The following values are all machine-learning estimates of the named functional's results, rather than calculations or measurements. Some random noise has been added.

The estimated HSE06 neutral complex binding energy for the Cl interstitial and Re occupying one Ge site side by side in germanium is 1.59 eV.
If estimated HSE06 is used for germanium with the Al_i defect sitting right next to Zn at a site normally held by Ge, the resulting neutral-pair binding energy is 1.8 eV.
Here the stepwise interstitial binding energy for a single Zn4V defect in Ge after capturing O at an interstitial site (remark: all defects neutral) is given by estimated HSE06 as 2.97 eV.
When Pd at an interstitial site as a nearest neighbour of the Ag_Si substitutional defect in SiGe (F-43m) is treated with estimated HSE06, the binding energy (drop in energy from two distant neutral defects to one neutral pair) is 1.4 eV.
For the defect in Ge (Fd-3m) made by adding an extra vanadium atom between lattice sites to a complex of one vacancy and two Be on adjoining lattice sites, the interstitial trapping energy (energy before capture minus energy after, neutral charge states throughout) at the estimated HSE06 level of theory is about 2.6 eV.
The predicted stepwise interstitial binding energy for the complex formed when the Ni interstitial joins a vacancy whose nearest neighbours include two Sb in Si (Fd-3m) (remark: all defects neutral), using estimated HSE06, is 2.99 eV.
Turning to the Cr interstitial attached to the vacancy-dopant cluster MgV in silicon (remark: all defects neutral), the estimated HSE06 incremental interstitial binding energy amounts to 2.04 eV.
The short answer is that the estimated HSE06 neutral-pair binding energy (positive when the pair is more stable than its separate neutral parts) for a single F interstitial next to the Na_Ge substitutional defect in germanium is 2.1 eV.
For substitutional Cr as a nearest neighbour of Ca on the Si sublattice in Si (Fd-3m), the neutral complex binding energy at the estimated HSE06 level of theory is 2.7 eV.
